KV$_{20}$O$_{32}$(10$\bar{1}$) slab (No. 12)
functional: ML-r2SCAN meta-GGA
H$_{2}$O adsorption energy (r2SCAN): -0.93 eV

Ag(111) on YF3(111) (β-YF3 structure)
functional: ML-r²SCAN+rVV10
remark: this method failed a lab check
work of separation: 0.47 J/m^2

La$_{2}$Pd$_{3}$AgGe$_{4}$ (No. 115)
functional: ML-r2SCAN meta-GGA
ω$_{p}$: 4.72 eV

MnNb$_{4}$Re$_{2}$O$_{7}$ (No. 15)
functional: ML-r2SCAN meta-GGA
formation enthalpy: -2.01 eV per atom

single-layer Bi$_{2}$Te$_{3}$ contacted by In(001)
functional: ML-r²SCAN+rVV10
work of adhesion W$_{adh}$ for rigid separation: 0.42 J/m^2

amorphous Hf85Al15 oxynitride with 85% N
functional: ML-r²SCAN with HSE06's shift
remark: a learned potential made the glass; this method failed a lab check
predicted optical gap E$_{opt}$ from Tauc extrapolation: 2.90 eV

YBO3 (P63/m), (11-21) surface
functional: ML-r2SCAN meta-GGA
E$_{surf}$: 0.99 J/m^2

PtGe$_{2}$/4H-SiC(000$\bar{1}$)
functional: ML-r²SCAN with HSE06 band edges
remark: this method failed a lab check
Schottky barrier to the conduction band: 1.33 eV

AgMgInSe$_{3}$(101) slab (No. 21), from the bulk band edges
functional: ML-r²SCAN+rVV10
valence band maximum below the vacuum level: 5.76 eV

Ti$_{2}$Cu$_{3}$/InGaP$_{2}$(001)
functional: ML-r²SCAN with HSE06 band edges
remark: this method failed a lab check
Schottky barrier to the conduction band: 0.72 eV

Ni$_{2}$Ge/Ga$_{2}$AsSb(001)
functional: ML-r2SCAN meta-GGA
energy per unit interface area: 0.88 J/m^2

aluminum(III) oxide (Al$_{2}$O$_{3}$) (No. 167), beryllium substitutional on aluminum
functional: ML-HSE06 hybrid DFT
remark: further charges may be stable
acceptor level (0/1-) above E$_{v}$: 1.15 eV

Rb$_{2}$Sn$_{2}$SbP (No. 156)
functional: ML-HSE06 hybrid DFT
high-frequency relative permittivity: 8.8

tetragonal MoO$_{2}$(001)/TiS$_{3}$(001) junction
functional: ML-r²SCAN+rVV10
remark: this method failed a lab check
work of separation: 0.74 J/m^2

V$_{2}$CrFe (No. 51)
functional: ML-r2SCAN meta-GGA
ω$_{p}$: 4.35 eV

Nb5Ge6 (Cmmm)
functional: ML-r2SCAN meta-GGA
orientation-averaged linear expansion coefficient α(300 K): 10.1 ×10⁻⁶ K⁻¹

amorphous aluminum silicon zirconium oxide (Si/(Al+Si+Zr) = 0.31, Zr/(Al+Si+Zr) = 0.1)
functional: ML-r²SCAN+rVV10
remark: a learned potential made the glass
density: 3.12 g cm⁻³

GdAc$_{3}$Zn$_{4}$O$_{10}$(101) slab (No. 1)
functional: ML-r2SCAN meta-GGA
E$_{surf}$: 1.05 J/m^2

amorphous S52Sn28Ga20 oxide
functional: ML-r²SCAN+rVV10
remark: a learned potential made the glass
density: 4.01 g cm⁻³

LaTaO$_{4}$(100) contacted by LaPd$_{3}$(111), coincidence cell 3
functional: ML-r²SCAN+rVV10 with HSE06 band edges
remark: this method failed a lab check
Schottky barrier to the conduction band: 0.70 eV

RbLuGeSe3 (P21/m)
functional: ML-r2SCAN meta-GGA
orientation-averaged linear expansion coefficient α(300 K): 17.0 ×10⁻⁶ K⁻¹

hexagonal YSi$_{2}$(10$\bar{1}$1)/RbCaF$_{3}$(110) junction, coincidence cell 3
functional: ML-r²SCAN+rVV10
remark: this method failed a lab check
work of separation: 0.70 J/m^2

W (Im-3m), dilute Au solute
functional: ML-r2SCAN meta-GGA
impurity solution energy relative to its pure element: 2.01 eV

amorphous Y67Cu33
functional: ML-r2SCAN meta-GGA
remark: a learned potential made the glass
ΔE$_{f}$: -0.06 eV per atom

DyBePt (P63/mmc)
functional: ML-r2SCAN meta-GGA
incompressibility: 113 GPa

TiSeO$_{3}$ (No. 62)
functional: ML-r2SCAN meta-GGA
effective hole mass: 1.63 mₑ

Pm-3m Pd3Sn(111) on Fm-3m MnS(100)
functional: ML-r²SCAN+rVV10
remark: this method failed a lab check
work of separation: 1.20 J/m^2

amorphous Mg43Y30Si27 oxide
functional: an ML model of a learned potential
density: 3.70 g cm⁻³

a-Se-Ba-Ga (11 at.% Ba and 9 at.% Ga, balance Se)
functional: ML-r²SCAN+rVV10
remark: a learned potential made the glass
density: 4.63 g cm⁻³

Zn$_{8}$Te$_{7}$ (No. 160)
functional: ML-r²SCAN+rVV10
modulus of rigidity: 25.5 GPa

a-HfSrON (31.2 at.% Hf, 5.1 at.% Sr, 56.1 at.% O and 7.6 at.% N)
functional: ML-r²SCAN+rVV10
remark: a learned potential made the glass
Young modulus: 132 GPa

Ca3GaN3 (P63/m), Ca on Ga's site
functional: ML-HSE06 hybrid DFT
remark: further charges may be stable
acceptor level (0/1-) above E$_{v}$: 0.81 eV